Estimated by a model fitted to DFT

Within ML-predicted HSE06 hybrid DFT, a tellurium atom occupying an oxygen lattice site adjacent to a calcium atom occupying an indium lattice site in cubic indium(III) oxide (remark: shallow levels aren't counted) is found to have a (5+/3+) thermodynamic transition level above the valence band edge of 0.99 eV.
A vacancy of O next to interstitial Co in monoclinic HfO2 in P21/c was studied in ML-estimated HSE06 hybrid DFT (remark: shallow levels aren't counted), where its (3+/2+) thermodynamic transition level above the valence band edge equals 3.25 eV.
Al on Si's site next to O on Si's site in zinc-blende SiGe in F-43m (an ordered alloy) was studied in estimated HSE06 hybrid DFT (remark: shallow levels aren't counted), where its (1+/0) thermodynamic transition level above the valence band edge equals 0.42 eV.
An yttrium atom occupying a germanium lattice site adjacent to a magnesium atom occupying a germanium lattice site in alpha-quartz germania in P3_121 was studied in ML-predicted HSE06 hybrid DFT (remark: shallow levels aren't counted), where its (1−/2−) thermodynamic transition level above the valence band edge equals 3.83 eV.
Within surrogate HSE06 hybrid DFT, Hf on Si's site next to P on N's site in beta-Si3N4 in P63/m (remark: shallow levels aren't counted) is found to have a (4+/3+) thermodynamic transition level above the valence band edge of 0.25 eV.
Within ML-HSE06 hybrid DFT, a nitrogen interstitial adjacent to an iron atom occupying an aluminum lattice site in aluminum nitride (AlN) (remark: shallow levels aren't counted) is found to have a (1−/2−) thermodynamic transition level above the valence band edge of 4.07 eV.
The manganese interstitial adjacent to a carbon atom occupying an oxygen lattice site in HZO (HfZrO4) in Pc (ordered alloy structure) was studied in ML-HSE06 hybrid DFT (remark: shallow levels aren't counted), where its (2−/3−) thermodynamic transition level above the valence band edge equals 4.93 eV.
Within surrogate HSE06 hybrid DFT, F on O's site next to interstitial Na in α-quartz SiO2 in P3221 (remark: shallow levels aren't counted) is found to have a (0/2−) thermodynamic transition level above the valence band edge of 7.59 eV.
Within surrogate HSE06 hybrid DFT, a zinc atom occupying an yttrium lattice site adjacent to a lithium atom occupying an yttrium lattice site in cubic yttria in Ia-3 (remark: shallow levels aren't counted) is found to have a (1+/0) thermodynamic transition level above the valence band edge of 0.93 eV.
The chlorine interstitial adjacent to a barium atom occupying a gallium lattice site in gallium(III) nitride (GaN) was studied in surrogate HSE06 hybrid DFT (remark: shallow levels aren't counted), where its (1+/0) thermodynamic transition level above the valence band edge equals 0.69 eV.
A tantalum atom occupying an aluminum lattice site adjacent to a scandium atom occupying an aluminum lattice site in α-aluminum oxide was studied in ML-HSE06 hybrid DFT (remark: shallow levels aren't counted), where its (1+/0) thermodynamic transition level above the valence band edge equals 5.64 eV.
Within surrogate HSE06 hybrid DFT, the vanadium interstitial adjacent to a boron atom occupying a silicon lattice site in 4H-silicon carbide in P6_3mc (remark: shallow levels aren't counted) is found to have a (1+/0) thermodynamic transition level above the valence band edge of 2.02 eV.
A titanium atom occupying a zirconium lattice site adjacent to an antimony atom occupying a zirconium lattice site in monoclinic zirconium dioxide was studied in ML-estimated HSE06 hybrid DFT (remark: shallow levels aren't counted), where its (1+/1−) thermodynamic transition level above the valence band edge equals 3.54 eV.
Ni on B's site next to Zr on B's site in BN in F-43m was studied in ML-predicted HSE06 hybrid DFT (remark: shallow levels aren't counted), where its (1−/2−) thermodynamic transition level above the valence band edge equals 4.61 eV.
The sodium interstitial adjacent to a titanium atom occupying a tin lattice site in cassiterite (stannic oxide) was studied in ML-HSE06 hybrid DFT (remark: shallow levels aren't counted), where its (2+/1+) thermodynamic transition level above the valence band edge equals 0.05 eV.
Within ML-predicted HSE06 hybrid DFT, the potassium interstitial adjacent to a strontium atom occupying a lanthanum lattice site in rhombohedral LAO in R-3c (remark: shallow levels aren't counted) is found to have a (1+/0) thermodynamic transition level above the valence band edge of 0.11 eV.
Within surrogate HSE06 hybrid DFT, Pd on Si's site next to Pd on Si's site in diamond cubic Si in Fd-3m (remark: shallow levels aren't counted) is found to have a (1−/2−) thermodynamic transition level above the valence band edge of 1.06 eV.
Within ML-HSE06 hybrid DFT, a calcium atom occupying a titanium lattice site adjacent to a carbon atom occupying an oxygen lattice site in rutile titania (remark: shallow levels aren't counted) is found to have a (2−/3−) thermodynamic transition level above the valence band edge of 2.89 eV.
A substitutional silicon impurity adjacent to a substitutional platinum impurity in carbon (C) in Fd-3m was studied in estimated HSE06 hybrid DFT (remark: shallow levels aren't counted), where its (1+/0) thermodynamic transition level above the valence band edge equals 1.51 eV.
Within ML-HSE06 hybrid DFT, a selenium atom occupying a nitrogen lattice site adjacent to a scandium atom occupying a silicon lattice site in sinoite (disilicon dinitride oxide) (remark: shallow levels aren't counted) is found to have a (0/2−) thermodynamic transition level above the valence band edge of 5.6 eV.
A magnesium atom occupying a gallium lattice site adjacent to a gallium-on-arsenic antisite defect in gallium(III) arsenide (GaAs) was studied in ML-predicted HSE06 hybrid DFT (remark: shallow levels aren't counted), where its (1−/2−) thermodynamic transition level above the valence band edge equals 1.11 eV.
Within estimated HSE06 hybrid DFT, the sodium interstitial adjacent to a rhenium atom occupying a gallium lattice site in beta-gallium(III) oxide in C2/m (remark: shallow levels aren't counted) is found to have a (4+/3+) thermodynamic transition level above the valence band edge of 1.16 eV.
Within ML-estimated HSE06 hybrid DFT, the nitrogen interstitial adjacent to a nitrogen atom occupying an oxygen lattice site in hexagonal lanthana in P-3m1 (remark: shallow levels aren't counted) is found to have a (6+/4+) thermodynamic transition level above the valence band edge of 1.2 eV.